Estimates from a network trained on simulations

Calculations on a-HfSiO4 covered by crystalline W3Pt with ML-r²SCAN (remark: a learned potential made the glass) yield a unrelaxed work of separation of 1.87 J/m².
Calculations on CdMn2Te4Zn (I-42m) with ML-r²SCAN yield an electronic permittivity by r2SCAN of 7.08.
With ML-r2SCAN+rVV10, we obtain for monolayer PtS2 on Ir(111) a unrelaxed work of separation of 1.78 J/m².
With ML-r²SCAN, we obtain for Ga7Sr2Zn (P-4m2) a shear modulus of 33.1 GPa.
With ML-r²SCAN, we obtain for Fe2Sr3 (Immm) an estimated band gap of 0.00 eV.
Calculations on Hf2NbMn3 (Amm2) with ML-GGA-PBEsol yield a shear modulus of 59 GPa.
With ML-HSE06, we obtain for Ca2HfK2Na2Se8Zr (P2/m) an estimated band gap of 1.79 eV.
With ML-r²SCAN, we obtain for crystalline Nb3TiN4 on amorphous Al2O3 with 4.5 O/nm² between them (remark: a learned potential made the glass) a unrelaxed work of separation of 3.64 J/m².
Calculations on Ba2Bi2Mg2S(100) (I4/mmm) (from the bulk band edges) with ML-HSE06 yield an ionization energy of 3.83 eV.
With ML-r²SCAN, we obtain for Ge2Pd(101) (Pnnm) an adsorption energy of CO by r2SCAN of -0.84 eV.
Calculations on glassy Ga78Se11S11 with ML-r2SCAN+rVV10 (remark: a learned potential made the glass) yield a formation energy of -0.12 eV/atom.
With ML-r2SCAN+rVV10, we obtain for monolayer PtSe2 on Ru(10-10) a unrelaxed work of separation of 2.58 J/m².
With ML-r2SCAN+rVV10, we obtain for the Na(110)/anti-anatase-type Mo2N(001) interface (remark: this method failed a lab check) a work of separation of 1.20 J/m².
With ML-HSE06+SOC, we obtain for the interface of Ga0.125In0.875As with AlAs, coherently strained to (110)-oriented InP (remark: this method failed a lab check) a hole barrier from the first layer into the second of 0.55 eV.
With an ML model of a dielectric-dependent hybrid+SOC, we obtain for the interface of β-Y2O3 with β-Ga1.75In0.25O3, coherently strained to (010)-oriented β-Al1.5In0.25Ga0.25O3 (remark: this method failed a lab check) an electron barrier from the first layer into the second of -1.97 eV.
Calculations on K(110) on YF3(111) (β-YF3 structure) with ML-r2SCAN+rVV10 with HSE06 band edges yield an electron barrier of 2.27 eV.